Machine-learning estimates, not calculations

With estimated r2SCAN+rVV10, we obtain for a VB (010) [Cmcm]/Zn2SnO4 (010) [Imma] [spinel (110)] junction (remark: this method failed a lab check: work of separation) an ideal work of separation (W_sep) of 4.18 J/m2. With estimated r2SCAN+rVV10, we obtain for a BeTe (100) [F-43m]/Si (100) [Fd-3m] junction an ideal work of separation (W_sep) of 1.28 J/m2. With estimated r2SCAN+rVV10, we obtain for a BiNbO4 (110) [Pnna]/Te3SeO8 (001) [P-1] junction an ideal work of separation (W_sep) of 0.5 J/m2. Calculations on a ZrO2 (100) [P42/nmc]/ScPtSb (110) [F-43m] junction with estimated r2SCAN+rVV10 yield an ideal work of separation (W_sep) of 1.65 J/m2. Calculations on a LaH2 (111) [Fm-3m]/NdOBr (001) [P4/nmm] junction with estimated r2SCAN+rVV10 (remark: this method failed a lab check: work of separation) yield an ideal work of separation (W_sep) of 0.48 J/m2. Calculations on a CdF2 (110) [Fm-3m]/LaCrO3 (100) [Pnma] junction with estimated r2SCAN+rVV10 yield an ideal work of separation (W_sep) of 1.81 J/m2. Calculations on a LiGa (111) [Fd-3m]/Dy2O2Te (103) [I4/mmm] junction with estimated r2SCAN+rVV10 (remark: this method failed a lab check: work of separation) yield an ideal work of separation (W_sep) of 0.88 J/m2. Calculations on a PtSi (100) [Pnma]/Cu3Au (100) [Pm-3m] junction with estimated r2SCAN+rVV10 yield an ideal work of separation (W_sep) of 3.35 J/m2. Calculations on a BaWO4 (101) [I41/a]/Bi2O3 (010) [P21/c] junction with estimated r2SCAN+rVV10 yield an ideal work of separation (W_sep) of 0.78 J/m2. Calculations on a Zr2Si (001) [I4/mcm]/Ba2ZrO4 (001) [I4/mmm] junction with estimated r2SCAN+rVV10 (remark: this method failed a lab check: work of separation) yield an ideal work of separation (W_sep) of 1.33 J/m2. With estimated r2SCAN+rVV10, we obtain for a Pt2B (10-10) [P63/mmc]/Be (0001) [P63/mmc] junction an ideal work of separation (W_sep) of 3.45 J/m2. With estimated r2SCAN+rVV10, we obtain for a TaMoN (001) [P4/nmm]/TbMg (100) [Pm-3m] junction an ideal work of separation (W_sep) of 2.25 J/m2. Calculations on a ScPt (111) [Pm-3m]/Rh (111) [Fm-3m] junction with estimated r2SCAN+rVV10 yield an ideal work of separation (W_sep) of 3.72 J/m2. With estimated r2SCAN+rVV10, we obtain for a MnTe (0001) [P63/mmc]/Ge4As2Te7 (0001) [R-3m] junction an ideal work of separation (W_sep) of 0.35 J/m2. With estimated r2SCAN+rVV10, we obtain for a Co3O4 (100) [Fd-3m]/ZnGa2O4 (100) [Fd-3m] junction an ideal work of separation (W_sep) of 4.69 J/m2. With estimated r2SCAN+rVV10, we obtain for an In (001) [I4/mmm]/ZrPtGe (101) [Pnma] junction an ideal work of separation (W_sep) of 2.1 J/m2.